Ba2LaAlS5 (Cmc21) / ML-r2SCAN+rVV10 / hole effective mass 1.68 mₑ
Ta<sub>3</sub>VSe<sub>8</sub> homobilayer / ML-r2SCAN+rVV10 (remark: this method failed a lab check) / work of separation W<sub>sep</sub> 0.344 J m-2
hexagonal Ba1 Pt3 Sc2 (P6/mmm, no. 191), neutral Ba vacancy (VBa), Ba-rich conditions / ML-r²SCAN / energy of formation 1.87 eV
triclinic As1 Cu12 S2 Se3 (001) surface (P-1, no. 2) / ML-r2SCAN+rVV10 / specific surface energy 0.24 J m-2